ML-DFT (r2SCAN) gives Cs3InP2 [#2] a formation energy per atom of -0.5 eV/atom. ML-r²SCAN+rVV10 gives W–Si–Hf–Mg–O glass (17.3 at.% W, 5.3 at.% Si, 4.2 at.% Hf, 1.1 at.% Mg and 72.1 at.% O) (remark: a learned potential made the glass) a ΔEf of -2.5 eV/atom. ML-DFT (r2SCAN) predicts that SrZr(PO4)2 (101) [#12] (from the bulk band edges) has a VBM depth below vacuum of 7.9 eV. ML-DFT (r2SCAN) gives Sc4ZrCu5 [#123] a modulus of rigidity of 44 GPa.